Surrogate-model predictions

When Cd migration by the vacancy mechanism in Ga2O3 [C2/m] (β-phase, on Ga's site, paired with a vacancy of Ga, charge -4) is calculated with estimated HSE06, the migration barrier is 2.04 eV. We ran ML-predicted HSE06 on a molybdenum substitutional on indium neighboring a beryllium substitutional on indium in cubic In2O3 and found that its binding energy E_b for Fermi level at the host's own trapped hole's level (isolated defects minus complex) is -0.29 eV. When chlorine at an interstitial site neighboring a lithium substitutional on copper in Cu2O [Pn-3m] is calculated with estimated HSE06, the binding energy E_b for Li_{Cu}⁰ + Cl_{i}⁻¹ -> (Li_{Cu}-Cl_{i})⁻¹ (isolated defects minus complex) is 0.4 eV. We ran ML-predicted HSE06 on diffusion of interstitial gallium in rhombohedral LaAlO3 [R-3c] (singly positive) and found that its migration barrier is 1.23 eV. We ran ML-estimated HSE06 on a tin substitutional on silicon neighboring a tin substitutional on silicon in alpha-quartz SiO2 [P3_221] (remark: shallow levels aren't counted) and found that its E(−1/−2) - E_VBM is 6.69 eV. When an yttrium substitutional on zirconium neighboring a sulfur substitutional on oxygen in zircon-type ZrSiO4 is calculated with ML-HSE06 (remark: shallow levels aren't counted), the E(+1/−1) - E_VBM is 1.99 eV. When a gallium substitutional on molybdenum neighboring a boron substitutional on molybdenum in molybdenite (MoS2) [P6_3/mmc] is calculated with ML-predicted HSE06, the binding energy E_b for B_{Mo}⁻² + Ga_{Mo}⁻² -> (B_{Mo}-Ga_{Mo})⁻⁴ (isolated defects minus complex) is -0.84 eV. When a lanthanum substitutional on aluminum neighboring a gallium substitutional on aluminum in wurtzite AlN [P6_3mc] is calculated with ML-HSE06 (remark: shallow levels aren't counted), the E(+1/0) - E_VBM is 0.57 eV. We ran surrogate HSE06 on sodium at an interstitial site neighboring a germanium substitutional on gallium in alpha-GaN (remark: shallow levels aren't counted) and found that its E(+2/0) - E_VBM is 3.14 eV. When hydrogen at an interstitial site neighboring cobalt at an interstitial site in CuAu-type In0.5Ga0.5As (modeled as an ordered alloy) is calculated with surrogate HSE06, the binding energy E_b for Fermi energy at the conduction band edge (isolated defects minus complex) is 0.04 eV. We ran ML-estimated HSE06 on nickel at an interstitial site neighboring sodium at an interstitial site in zinc-blende InP and found that its binding energy E_b for Fermi energy at the conduction band edge (isolated defects minus complex) is 0.12 eV. We ran ML-estimated HSE06 on hydrogen at an interstitial site neighboring a rhenium substitutional on cerium in cubic CeO2 and found that its binding energy E_b for Re_{Ce}⁺¹ + H_{i}⁺¹ -> (Re_{Ce}-H_{i})⁺² (isolated defects minus complex) is 0.37 eV.